{"formula": "EuHg7GaP15", "sg": "Cm", "xc": "ML-r²SCAN+rVV10", "estimated Eg [eV]": 0.00}
{"formula": "amorphous SiO2/HfO2 with a mixed-oxide dipole layer (75% V, 25% Tl)", "xc": "ML-r²SCAN", "remark": "a learned potential made the glass; this method failed a lab check; the HfO2 is largely crystalline", "Vt shift [V]": -0.515}
{"formula": "cobalt(10-10) contact to single-layer MoSi2N4", "xc": "ML-r²SCAN+rVV10", "work of adhesion W_adh for rigid separation [J m⁻²]": 0.55}
{"formula": "Fe1 O12 P3 Sn1 Ti1", "sg": "R3c", "case": "neutral O-site vacancy, O-rich regime", "xc": "ML-r²SCAN+U", "E_f [eV]": 4.17}
{"formula": "Ac2 Ce2 O7", "sg": "P2_12_12_1", "case": "temperature: 300", "xc": "ML-r²SCAN", "κL (avg., isotopically pure, 300 K, r2SCAN-BTE) [W/(m K)]": 1.87}
{"formula": "B0.232C0.622N0.146:H glass (18 at.% H, 2.899 g/cc)", "xc": "ML-r²SCAN", "remark": "a learned potential made the glass", "static k value": 9.5}
{"formula": "Be2 Ge1 N4 Sn1", "sg": "Pmn2_1", "case": "(010) face", "xc": "ML-RPBE", "RPBE Ead(CH3) [eV]": 0.81}
{"formula": "ordered Ta0.5Nb0.5O2", "sg": "C2/m", "case": "Cl interstitial", "xc": "an ML model of the study of a defect (r²SCAN, against HSE06's band edges)", "remark": "further charges may be stable", "defect formation enthalpy at mid-gap EF under the growth conditions most favourable to the defect [eV]": 1.20}
{"formula": "Ba0.5Pb0.5HfO3/YScO3 on PbSnO3(001)", "xc": "an ML model of a dielectric-dependent hybrid + SOC", "remark": "this method failed a lab check", "conduction band offset of the second layer with respect to the first layer [eV]": 1.89}
{"formula": "AgCd2AlTe4", "sg": "I-42m", "case": "temperature: 300", "xc": "ML-r²SCAN", "κL (avg., isotopically pure, 300 K, r2SCAN-BTE) [W/(m K)]": 2.27}
{"formula": "InGaAs (In fraction 0.0625)/InAlAs (In fraction 0.0625), (001) orientation, at the in-plane lattice constant of GaAs", "xc": "ML-HSE06 + SOC", "remark": "this method failed a lab check", "conduction band offset of the second layer with respect to the first layer [eV]": 0.21}
{"formula": "Ni3Rh on amorphous ZrO2", "xc": "ML-r²SCAN", "remark": "a learned potential made the glass; this method failed a lab check", "Φm,eff [eV]": 4.46}
{"formula": "Cl1 Mn2 O3", "sg": "C2", "xc": "ML-r²SCAN+U", "formation energy [eV/atom]": -1.75}
{"formula": "Cu2 Mn2 O15 Sr4 V2", "sg": "P1", "xc": "ML-r²SCAN+U", "shear modulus G [GPa]": 56}
{"formula": "Be3 Ga2 S4 Sr1 Te3", "sg": "Cccm", "xc": "ML-HSE", "estimated Eg [eV]": 2.62}
{"formula": "B2 F14 Ni1 Zn2", "sg": "R-3", "case": "(0001) face, from the bulk band edges", "xc": "ML-r²SCAN+rVV10", "ionization potential [eV]": 10.48}
{"formula": "WCo6Ga", "sg": "P3m1", "xc": "ML-r²SCAN", "formation energy [eV/atom]": 0.07}
{"formula": "Al1 Mn1 S4 Y1", "sg": "Imma", "case": "(110) face, from the bulk band edges", "xc": "ML-r²SCAN+rVV10", "ionization potential [eV]": 5.17}
{"formula": "N1 Sn1", "sg": "P6_3/mmc", "xc": "ML-r²SCAN", "average linear thermal expansion coefficient at 300 K [×10⁻⁶ K⁻¹]": 6.2}
{"formula": "V3Zn5Ni27O36", "sg": "Ima2", "xc": "ML-HSE", "estimated Eg [eV]": 1.96}
{"formula": "Ag1 Co1 F4", "sg": "Immm", "xc": "ML-r²SCAN+rVV10", "formation energy [eV/atom]": -1.84}
{"formula": "Hf4CuSi4 on 4H-SiC(000-1)", "xc": "ML-r²SCAN", "specific interfacial energy [J m⁻²]": 1.75}
{"formula": "RbK2Sc(PO4)2", "sg": "P-3m1", "xc": "ML-r²SCAN", "remark": "without LO-TO splitting", "highest-frequency Γ mode without LO–TO splitting [cm^-1]": 1165}
{"formula": "RhTe on GaN(10-10)", "xc": "ML-r²SCAN with HSE06 band edges", "remark": "this method failed a lab check", "n-type barrier height [eV]": 1.40}
{"formula": "B1 Li1 N2 Na1 P1", "sg": "P4_2/mnm", "xc": "ML-r²SCAN+rVV10", "formation energy [eV/atom]": -0.83}
{"formula": "copper(I) iodide (110) (F-43m) covered by lithium orthotantalate (001) (C2/c)", "xc": "ML-r²SCAN+rVV10 with HSE06 band edges", "valence band offset of the film with respect to the substrate [eV]": -2.91}
{"formula": "strontium(001) on a wolframite-type zinc tungstate (010) substrate", "xc": "ML-r²SCAN+rVV10", "remark": "this method failed a lab check", "interfacial cleavage energy [J m⁻²]": 1.53}
{"formula": "Bi2 Nb2 O7", "sg": "Fd-3m", "case": "(111) face", "xc": "ML-RPBE", "DFT (RPBE) adsorption energy for H* [eV]": -0.29}
{"formula": "F1 Rb1 Sr1 Te1", "sg": "P4/nmm", "xc": "ML-r²SCAN", "static εr": 8.9}
{"formula": "Ag2BeCeO4", "sg": "I-4", "case": "Ca on Ce's site, in the growth that favours it most", "xc": "ML-r²SCAN with HSE06 band edges", "remark": "further charges may be stable", "defect formation energy at mid-gap [eV]": 1.31}
{"formula": "Cmcm ZrSi2(001) on Cmc21 Mg2PN3(100)", "xc": "ML-r²SCAN+rVV10", "remark": "this method failed a lab check", "work of separation (WoS) [J m⁻²]": 1.24}
{"formula": "BaCo2GeO6", "sg": "P21", "xc": "ML-r²SCAN+U, with HSE06's ε∞", "static εr": 10.4}